compound, space group, system, method, remark, result
amorphous Al58N32Na8Ge2 oxide, -, -, ML-r²SCAN+rVV10, a learned potential made the glass, Young's modulus 98 GPa
Si1−xGex (x = 0.03125)/Si1−xGex (x = 0.875) heterojunction grown on Si0.25Ge0.75(001), -, -, ML-HSE06+SOC, this method failed a lab check, conduction-band edge of the second layer above that of the first layer 0.73 eV
CrO2, P42/mnm, (100) slab, ML-r2SCAN meta-GGA, -, work function Φ 6.73 eV
Cd3Mg5GeS9, Fmm2, -, ML-r2SCAN meta-GGA, -, predicted band gap 1.78 eV
non-crystalline Co20Mo18Si62 (at.%), -, -, ML-r2SCAN meta-GGA, a learned potential made the glass, material density 6.01 g/cm^3
amorphous SiO2/HfO2 stack with an oxide layer whose cations are 75% silver and 25% molybdenum, -, -, ML-r2SCAN meta-GGA, a learned potential made the glass; this method failed a lab check; the HfO2 is largely crystalline, ΔVth -0.859 V
non-crystalline Al10Ge54Sb21Se15 (at.%), -, -, ML-r2SCAN meta-GGA, a learned potential made the glass, DC dielectric constant 23.5
non-crystalline (BaO)0.77(ZrO2)0.23, -, -, ML-r²SCAN+rVV10, a learned potential made the glass, material density 5.39 g/cm^3
Cr2IrPt, P-3m1, -, ML-r2SCAN meta-GGA, -, elastic shear modulus 122 GPa
La2MgGeO6, R-3, "Sn on Mg's site, in the growth that favours it most", ML-r²SCAN with HSE06 band edges, further charges may be stable, energy of defect formation with the Fermi level at the gap centre 0.97 eV
cubic CuCl(110) with a t-ZrO2(001) overlayer, -, -, ML-r²SCAN+rVV10, this method failed a lab check, separation work 0.62 J m⁻²
NpO5Se, P21/m, -, ML-r2SCAN meta-GGA, -, predicted band gap 1.45 eV